Crystal, Symmetry, Case, Functional, Remark, Result
Sr11Ir4O24, I41/a, -, ML-r2SCAN, -, predicted band gap volume deformation potential 0.34 eV
Sr2CaBr6, P42/mnm, -, ML-r2SCAN+rVV10, -, conduction-band density-of-states effective mass 0.38 m₀
Sc3Ni8Sn, P3m1, -, ML-r2SCAN, -, cell volume per atom 13.4 Å3/atom
Ca4MgMnPd6, R-3m, -, ML-r2SCAN, -, smallest principal value of unscreened ħω_p 3.32 eV
Sc4AuAl12, Im-3m, -, ML-r2SCAN, -, solar absorptance α_s (opaque) 37.2 %
Ba8AgAu3, R-3m, -, ML-r2SCAN+rVV10, -, cohesive energy including spin-orbit coupling 3.15 eV per atom
MnZn4SnPb2Se8, P-1, -, ML-r2SCAN shifted to the HSE06 gap, -, photon energy at which the direct absorption coefficient reaches 1 μm⁻¹ 1.85 eV
SnF4, P-1, -, ML-r2SCAN shifted to the HSE06 gap, -, Abbe number 70
Lu5InS9, P-1, Al on In's site, ML-HSE06, further charges may be stable, acceptor level (0/-) below E_c 0.01 eV
DySc4CdGeAs6Pt7, Pmmm, -, ML-r2SCAN, -, interband ε_2 at 1.25 eV 19.5
"junction between ZnxCd1−xSe (x = 0.4375) and ZnxMg1−xTe (x = 0.4375), strained to ZnS0.25Te0.75 (001)", -, -, ML-HSE06 + SOC, -, predicted band gap E_g of Zn0.4375Cd0.5625Se 1.71 eV
LaMgNb2, R-3m, -, ML-r2SCAN+rVV10, -, elastic stiffness C13 42 GPa